# Approximate values from a learned model (not simulated directly)

InGaAs$_{2}$ channel with a Ca$_{0.7}$Nb$_{0.3}$O$_{1.45}$ dielectric by ML-r²SCAN with hybrid band edges (remark: a learned potential made the glass; this method failed a lab check) → electron barrier 2.45 eV